Within ML-DFT-r2SCAN, Al1 Co1 Fe1 Ti1 [F-43m, #216] (for T = 300 K) is found to have a lattice thermal conductivity of 70 W/(m K). O7 Sr2 V2 [P-42m, #111] (for T = 300 K) was studied in ML-r2SCAN+U, where its lattice thermal conductivity equals 1.26 W/(m K). Within ML-DFT-r2SCAN, B5 O12 Y3 [I212121, #24] (for T = 300 K) is found to have a lattice thermal conductivity of 5.7 W/(m K). Within ML-r2SCAN+rVV10, CaLaCuSe3 [Pnma] (at 300 K) is found to have a lattice thermal conductivity of 1.63 W/(m K). SrZn7Te8 [F-43m] (at 300 K) was studied in ML-DFT-r2SCAN, where its lattice thermal conductivity equals 2.79 W/(m K). Ag1 Np1 Rb1 S3 [Cmcm, #63] (for T = 300 K) was studied in ML-r2SCAN+rVV10, where its lattice thermal conductivity equals 2.31 W/(m K). Within ML-r2SCAN+rVV10, F12 Sb2 Zn1 [P-1, #2] (for T = 300 K) is found to have a lattice thermal conductivity of 1.55 W/(m K). Within ML-DFT-r2SCAN, CaCd2Sb2 [P-3m1] (at 300 K) is found to have a lattice thermal conductivity of 1.94 W/(m K). Ba6 O5 Pt1 [C2/m, #12] (for T = 300 K) was studied in ML-r2SCAN+rVV10, where its lattice thermal conductivity equals 1.77 W/(m K). Within ML-r2SCAN+rVV10, MgSb2F12 [C2] (at 300 K) is found to have a lattice thermal conductivity of 1.77 W/(m K). AlIrS3 [Pnma] (at 300 K) was studied in ML-DFT-r2SCAN, where its lattice thermal conductivity equals 26.1 W/(m K). Within ML-DFT-r2SCAN, C15H16INO3 [Cc, #9] (for T = 300 K) is found to have a lattice thermal conductivity of 1.04 W/(m K). Within ML-r2SCAN+U, Co2 Mg1 O20 P5 Ti2 [P-1, #2] (for T = 300 K) is found to have a lattice thermal conductivity of 3.46 W/(m K). Cs2 Te2 Zn1 [Ibam, #72] (for T = 300 K) was studied in ML-r2SCAN+rVV10, where its lattice thermal conductivity equals 0.79 W/(m K). F3 O1 P1 [Cmcm, #63] (for T = 300 K) was studied in ML-r2SCAN+rVV10, where its lattice thermal conductivity equals 2.33 W/(m K). Al1 O8 Se2 V1 [P2/c, #13] (for T = 300 K) was studied in ML-r2SCAN+U, where its lattice thermal conductivity equals 3.6 W/(m K). Cu1 O2 Sr1 [Cmme, #67] (for T = 300 K) was studied in ML-DFT-r2SCAN, where its lattice thermal conductivity equals 7.9 W/(m K). Within ML-r2SCAN+rVV10, Al2 Ba1 Te4 [P-3, #147] (for T = 300 K) is found to have a lattice thermal conductivity of 1.08 W/(m K). Within ML-DFT-r2SCAN, Bi1 Ca2 O6 Sb1 [R3, #146] (for T = 300 K) is found to have a lattice thermal conductivity of 3.7 W/(m K). Within ML-r2SCAN+rVV10, AsS2 [C2] (at 300 K) is found to have a lattice thermal conductivity of 1.35 W/(m K). Ga2 Mg2 Se5 [P-3m1, #164] (for T = 300 K) was studied in ML-r2SCAN+rVV10, where its lattice thermal conductivity equals 5.4 W/(m K). Ba2CaMg5As6 [P-1] (at 300 K) was studied in ML-r2SCAN+rVV10, where its lattice thermal conductivity equals 2.20 W/(m K). Within ML-DFT-r2SCAN, Al2 Ca3 P4 [C2/c, #15] (for T = 300 K) is found to have a lattice thermal conductivity of 2.67 W/(m K). Within ML-DFT-r2SCAN, ScWN3 [R3c] (at 300 K) is found to have a lattice thermal conductivity of 10.7 W/(m K).